Estimated by a model fitted to DFT

HfO2, Hf-site In with an adjacent Hf vacancy with charge -5, monoclinic / surrogate r2SCAN / migration energy 2.31 eV